Estimates from a network trained on simulations for real and hypothetical materials (not first-principles results).

RbMnPO4 [Immm, no. 71] by ML-hybrid DFT (HSE06) => electronic permittivity 2.55
Sm2O2Se(01-11) [P-3m1] on KLuS2(0001) [R-3m] by ML-r2SCAN+rVV10 (remark: this method failed a lab check) => work of separation 0.23 J/m²
InP/AlSb heterostructure, coherently strained to (001)-oriented GaSb by ML-HSE06 + spin-orbit coupling (remark: this method failed a lab check) => electron barrier from the first layer into the second 0.98 eV
K2Se3 [Cmc21, no. 36] by ML-DFT (r2SCAN) => bulk modulus 17.7 GPa
Sr3LaYb4H8Cl8 [C2], (12-1) surface by ML-DFT (r2SCAN) => ionization potential 2.32 eV
Y8SnBi5 [I-4, no. 82] by ML-DFT (r2SCAN) => plasma frequency 1.52 eV
amorphous Ba53Al47 oxide by ML-r2SCAN+rVV10 (remark: a learned potential made the glass) => density 4.55 g/cm³
K2(OH)Br [P21/m] by ML-DFT (r2SCAN) => mean electron effective mass 0.44 electron masses
single-layer Bi2Te3/Rh(110) by ML-r2SCAN+rVV10 => unrelaxed work of separation 3.25 J/m²
bilayer PtI2 by ML-r2SCAN+rVV10 (remark: this method failed a lab check) => work of separation 0.313 J/m²
CuAl2(101) [I4/mcm] on CuAlS2(101) [I-42d] by ML-r2SCAN+rVV10 (remark: this method failed a lab check) => work of separation 1.14 J/m²
WB2(0001) [P63/mmc] on BAsO4(100) [I-4] by ML-r2SCAN+rVV10 (remark: this method failed a lab check) => work of separation 2.91 J/m²
β-In0.5Ga1.5O3/β-Ga2O3 heterostructure, coherently strained to (001)-oriented β-Al1.5In0.5O3 by an ML model of a dielectric-dependent hybrid + spin-orbit coupling (remark: this method failed a lab check) => electron barrier from the first layer into the second 0.33 eV
Ti4VRh3 [I4/mmm] by ML-hybrid DFT (HSE06) => predicted band gap 0.00 eV
NiIr [P4/mmm, no. 123], neutral V_Ni center, under nickel-rich conditions by ML-DFT (r2SCAN) => formation energy 1.61 eV
Ba3W2O9 [R-3m, no. 166] by ML-DFT (r2SCAN) => hole mass 3.5 m_e